Estimates from a network trained on simulations for possibly hypothetical materials (not simulated directly):

amorphous Ge47Te43Se10 | ML-DFT-r2SCAN (remark: a learned potential made the glass) | static dielectric constant: 29.9
amorphous Hf36Al29Zr23Si12 oxynitride with 9% N | ML-DFT-r2SCAN (remark: a learned potential made the glass) | static dielectric constant: 15.6
amorphous Si0.85La0.15Ox | ML-DFT-r2SCAN (remark: a learned potential made the glass) | static dielectric constant: 6.10
amorphous MgZnOx (Mg:Zn = 65:35) | ML-DFT-r2SCAN (remark: a learned potential made the glass) | static dielectric constant: 10.6
amorphous silicon aluminum boron calcium oxynitride (Si0.75Al0.11B0.09Ca0.05O1.662N0.125) | ML-DFT-r2SCAN (remark: a learned potential made the glass) | static dielectric constant: 4.74
amorphous Ta0.43Al0.39La0.1Mg0.08O1.89 | ML-DFT-r2SCAN (remark: a learned potential made the glass) | static dielectric constant: 14.5
amorphous Te0.76Ta0.16Sn0.08Ox | ML-DFT-r2SCAN (remark: a learned potential made the glass) | static dielectric constant: 21.9
amorphous zinc indium oxide (In/(Zn+In) = 0.1) | ML-DFT-r2SCAN (remark: a learned potential made the glass) | static dielectric constant: 12.6
amorphous Ge0.41Te0.37Sb0.22 | ML-DFT-r2SCAN (remark: a learned potential made the glass) | static dielectric constant: 35.6
amorphous aluminum silicon oxynitride (Al0.84Si0.16O0.632N0.632) | ML-DFT-r2SCAN (remark: a learned potential made the glass) | static dielectric constant: 9.3
amorphous Hf46Sc34Al20 oxide | ML-DFT-r2SCAN (remark: a learned potential made the glass) | static dielectric constant: 17.6
amorphous Al0.61Si0.32B0.07O1.66 | ML-DFT-r2SCAN (remark: a learned potential made the glass) | static dielectric constant: 6.38
amorphous SiBNH (atomic ratio Si:B:N:H = 43:9:41:7, ρ = 2.541 g/cm³) | ML-DFT-r2SCAN (remark: a learned potential made the glass) | static dielectric constant: 9.9
amorphous Nb0.6Zr0.21B0.19O2.21 | ML-DFT-r2SCAN (remark: a learned potential made the glass) | static dielectric constant: 18.7
amorphous S0.51Te0.23Ge0.18Sb0.08 | ML-DFT-r2SCAN (remark: a learned potential made the glass) | static dielectric constant: 12.1
amorphous lanthanum zirconium magnesium hafnium oxynitride (La0.36Zr0.33Mg0.24Hf0.07O1.464N0.077) | ML-DFT-r2SCAN (remark: a learned potential made the glass) | static dielectric constant: 22.2